These calculated values have been blurred a little, so none is exact.

[approximate HSE] The transition level above valence band (+2/+1) for a C dopant on an O site neighboring a Hf dopant on a Ga site (C_O–Hf_Ga) in monoclinic gallium(III) oxide (remark: the host may rearrange around C_O–Hf_Ga(+2)) is about 1.71 eV.
For the conduction offset (film less substrate) for C2/m Al2O3(100) on F-43m GaSb(110), the approximate r²SCAN+rVV10 with HSE06 band edges value is 2.80 eV.
Approximate r²SCAN+rVV10 with HSE06 band edges | Pm-3m LaCd(100) on I4/mmm Pr2O2Te(102) (remark: this method failed a lab check: a barrier's change between two metals on one substrate; 4f levels left out) | hole barrier | 2.11 eV
Note on Ge diffusing interstitially in bulk 2H-tungsten diselenide (P63/mmc, q = 0, unpaired electrons: 2) (remark: r2SCAN's barrier changed by -0.14 eV from the smaller supercell to the larger, so it may not be converged in the cell's size; If the spin changes on the way, to 0 unpaired electrons, the barrier in r2SCAN could be as low as 0.63 eV; If the spin changes on the way, to 0 unpaired electrons, the barrier in HSE06 could be as low as 0.56 eV): migration barrier (within the (0 0 1) plane) with approximate HSE is 0.79 eV.
